Values estimated by a neural network for known or invented materials (not calculations)

ordered ZnSnSb0.5P1.5 (space group C2), interstitial K by an ML model of the study of a defect (r2SCAN+rVV10, against HSE06's band edges) (remark: further charges may be stable) -> defect formation energy at mid-gap under the most favorable growth conditions 2.9 eV
KSb (space group P2_1/c), Ru incorporated on the Sb sublattice by ML-DD-RSH-CAM (remark: further charges may be stable) -> acceptor ionization energy (0/−) 1.3 eV
La3Ti2ReC6 (space group C2/m) by ML-DFT (r2SCAN) -> B0 168 GPa
(110)-oriented Re5C2 surface (space group C2/c) by ML-DFT (r2SCAN) -> E_surf 3.3 J/m^2